Properties predicted by machine learning for materials that may not exist:

1. Pd₅In₃ on InAlAs₂(001): ML-r²SCAN interface energy 0.81 J/m²
2. AuCu₃ on InAlP₂(001): ML-r²SCAN interface energy 0.79 J/m²
3. AuPb₂ on GaN(101̄0): ML-r²SCAN interface energy 1.53 J/m²
4. LaH₂ on F-terminated diamond(111): ML-r²SCAN interface energy -5.42 J/m²